Estimates for ideal, clean interfaces

Task: estimate the estimated r2SCAN+rVV10 result for a cubic Ti3AlC(110)/cubic lithium(111) stack.
Answer: work of separation W_sep 2.35 J/m^2